Machine-learning estimates, not calculations

We ran ML-r²SCAN+rVV10 on a rhombohedral germanium telluride (11-20)/KErS2 (10-14) junction and found that its work of interfacial separation is 0.47 J/m². We ran ML-r²SCAN+rVV10 on Fm-3m Al(111) on I4/mmm La2BiO2(101) and found that its work of interfacial separation is 1.26 J/m². We ran ML-r²SCAN+rVV10 on a tantalum diboride (10-12)/nickel subsulfide (21-31) junction and found that its work of interfacial separation is 2.48 J/m². We ran ML-r²SCAN+rVV10 on a molybdenum disilicide (101)/hexagonal carbon (0001) junction and found that its work of interfacial separation is 0.38 J/m². When R-3m CdCl2(0001) on F-43m ZnSe(111)A is calculated with ML-r²SCAN+rVV10, the work of interfacial separation is 0.29 J/m². We ran ML-r²SCAN+rVV10 on a Rb2Se3 (010)/tetragonal lead titanate (100) junction and found that its work of interfacial separation is 0.75 J/m². We ran ML-r²SCAN+rVV10 on a dicalcium germanide (100)/beryllium silicon nitride (010) junction and found that its work of interfacial separation is 1.71 J/m². When F-43m AlSb(100) on P63cm GdInO3(10-10) is calculated with ML-r²SCAN+rVV10, the work of interfacial separation is 1.95 J/m².